# Predictions of a model fitted to DFT for known or invented materials

Mn7Br8Cl6 [R-3m] by ML-hybrid DFT (HSE06) → optical permittivity ε_opt 3.49
Au(001) on B-terminated AlB2(10−14) by ML-r2SCAN+rVV10 (remark: this method failed a lab check) → work of separation 2.62 J m-2
Li2CuF4 [P2_1/c] by ML-r2SCAN and HSE06 → static k value 6.8
Ba0.5Ca0.5Hf0.25Sn0.75O3/SrTiO3 on a (001) LaScO3 substrate by an ML model of a dielectric-dependent hybrid+SOC (remark: this method failed a lab check) → electron barrier from Ba0.5Ca0.5Hf0.25Sn0.75O3 into SrTiO3 -0.78 eV
CsK2Cu3P2 [R-3m], (0001) surface by ML-DFT (r2SCAN) → ΔE_H* (r2SCAN) 0.60 eV
non-crystalline SiAlOxNy (Si:Al = 54:46, O:N = 82:18) by ML-r2SCAN+rVV10 (remark: a learned potential made the glass) → energy of formation from the elements -2.66 eV per atom
WSi3 on an a-Al2O3 substrate by ML-DFT (r2SCAN) (remark: a learned potential made the glass) → unrelaxed work of separation 1.31 J m-2
CuCa on amorphous HfO2 by ML-DFT (r2SCAN) (remark: a learned potential made the glass; this method failed a lab check) → eWF 3.28 eV
ScNiY2 [P3] by ML-DFT (r2SCAN) → compression modulus 58 GPa
NiPt6Au [P4/mmm] by ML-DFT (r2SCAN) → predicted band gap 0.00 eV
amorphous Zr74Mo8Mg18 by ML-DFT (r2SCAN) (remark: a learned potential made the glass) → energy of formation from the elements 0.16 eV per atom
amorphous Ge22As8Si11Te59 by ML-r2SCAN+rVV10 (remark: a learned potential made the glass) → mass density (ρ) 5.01 g cm⁻³
BePd/InAs(100) interface by ML-DFT (r2SCAN) → interfacial energy σ 0.83 J m-2
V8ZnCrO20 [P2], 300 K by ML-r2SCAN+U → monoisotopic lattice thermal conductivity 3.6 W/m-K
GdY16ScGa6O36(100) surface [Cm] by ML-DFT (r2SCAN) → IP 5.13 eV
Y3Pt2Si3(130) surface [Cmcm] by ML-DFT (r2SCAN) → surface energy γ 1.36 J m-2
MgInO(PO4) [Pnma] by ML-DFT (r2SCAN) → average linear thermal expansion coefficient at 300 K 6.0 ppm/°C
Tb2AgZn(111) surface [Fm-3m] by ML-DFT (r2SCAN) → workfunction 3.01 eV
Sr2InReN4(010) surface [P-1] by an ML model of the study of adsorption in HSE06+D4 (starting from r2SCAN+rVV10's structures) → O* adsorption energy ΔE_ads (hybrid DFT, HSE06+D4) 0.47 eV
VSn2 on ZnO(0001) by ML-r2SCAN with HSE06 band edges (remark: this method failed a lab check) → n-type Schottky barrier height -0.57 eV
orthorhombic LaScO3(001) covered by tetragonal Ba4As2O(110) by ML-r2SCAN+rVV10 with HSE06 band edges → hole barrier from Ba4As2O into LaScO3 3.31 eV
hexagonal Sc2O2S(0001) covered by monoclinic ZnV2O6(201) by ML-r2SCAN+rVV10 with HSE06 band edges → hole barrier from ZnV2O6 into Sc2O2S -2.05 eV
AlSb/In0.5625Al0.4375As on InP0.75Sb0.25(001) by ML-HSE06+SOC (remark: this method failed a lab check) → electron barrier from AlSb into In0.5625Al0.4375As -0.79 eV
In3AlO6 [R-3], Co_{In} by ML-hybrid DFT (HSE06) (remark: further charges may be stable) → ε(0/+) − Ev 0.54 eV